Estimates, from a fitted model

Hi all, just a reminder that the ML-estimated E_g of ZrTl3.76Ag0.24S4 is 1.71 eV.
Hi all, just a reminder that the ML-estimated E_g of Rb3Au1.07B0.93Br9 is 1.76 eV.
Hi all, just a reminder that the ML-estimated E_g of GeCu2Se1.01S1.99 is 1.07 eV.
Hi all, just a reminder that the ML-estimated E_g of Sr2K2Te3 is 2.34 eV.